Within ML-r²SCAN+rVV10, O<sub>4</sub>SiSn<sub>2</sub> (P2/c) is found to have an enthalpy of formation of -2.09 eV/atom.

Within ML-r2SCAN, Hf<sub>3</sub>O<sub>2</sub>Pb (P6<sub>3</sub>/mmc) is found to have an enthalpy of formation of -1.73 eV/atom.

Within ML-r²SCAN+rVV10, RbRhSe<sub>2</sub> (R-3m) is found to have an enthalpy of formation of -0.85 eV/atom.

Ni<sub>3</sub>S<sub>6</sub>Sc<sub>2</sub> (I-43m) was studied in ML-r²SCAN+rVV10, where its enthalpy of formation equals -1.13 eV/atom.

Ca<sub>3</sub>Mg<sub>5</sub>S<sub>6</sub>Se<sub>3</sub>Zn (P2/c) was studied in ML-HSE06, where its enthalpy of formation equals -1.69 eV/atom.

monoclinic AuAs<sub>2</sub>Te (No. 10) was studied in ML-r2SCAN, where its enthalpy of formation equals 0.08 eV/atom.

Ga<sub>2</sub>PtSe<sub>2</sub>Zn<sub>7</sub> (P-3) was studied in ML-r2SCAN, where its enthalpy of formation equals -0.28 eV/atom.

Ga<sub>2</sub>N<sub>3</sub>Y (Cmc2<sub>1</sub>) was studied in ML-r2SCAN, where its enthalpy of formation equals -0.97 eV/atom.